Estimates, from a fitted model

Columns: ML-estimated highest optical phonon frequency [wavenumbers]; ML-estimated heat of formation [eV atom⁻¹]; ML-estimated volume per atom [Å³]; ML-estimated modulus of elasticity [GPa]
iridium tetrafluoride = 680, -1.48, 12.98, 43
Cu2P2Sr = 310, -0.66, 17.07, 120
MnTl2GeSe4 (Pmn21) = 280, -0.50, 27.5, 29
Rb2Mn3FeSe8 = 290, -0.78, 26.7, 30
CuSr2As2 = 210, -0.97, 25.2, 80
NdSi3AsO10 = 1100, -2.91, 13.17, 120
MoPFeO7 = 1200, -2.08, 13.46, 80
F7IrPd = 610, -1.49, 14.03, 36
TbRb3Cl6 = 260, -2.42, 34.9, 20
Sr2ZnSO6 = 1100, -2.50, 12.35, 110
NbLaS4 = 420, -1.64, 22.8, 69
CsZn2ICl4 = 340, -1.56, 31.7, 18
WPr2O6 = 850, -3.19, 14.13, 150
WFe3Li3Se6O27 = 1000, -1.31, 12.68, 79
Cd2Cs4Si3O10 = 970, -2.46, 17.62, 63
K3Y0.16Nb7.84O21 = 990, -2.82, 14.62, 120
Na2SeO2 = 620, -1.47, 15.36, 51
NiCe2Se5 = 230, -1.52, 23.0, 79
Ta0.8Nb0.2Cu3Se4 (P-43m) = 290, -0.57, 22.2, 54
In2MgEr3SmSe10 = 260, -1.59, 25.4, 67
Ca0.93Eu0.07B6 = 1300, -0.45, 10.29, 210
Sm6NaC10SN19 = 2100, -0.78, 14.43, 80
TlIn3O6 = 630, -1.65, 13.21, 150
Pd9CaGe4 = 260, -0.61, 15.77, 110
Cs2ClMnC6N6 = 2100, -0.24, 20.3, 28
TaAgSiO5 = 1100, -2.55, 12.48, 130
TiFeBi0.48Sm0.52PbO6 = 730, -2.31, 12.64, 130
Si0.47Ge0.53 = 440, -0.04, 21.3, 140
AgAs(PSe3)2 = 460, -0.18, 24.2, 34
CsGaH8N4 (P21/c) = 3300, -0.36, 11.25, 33
Y10S19 = 400, -2.05, 20.6, 100
Be3LiBr6Cl = 680, -1.41, 25.3, 19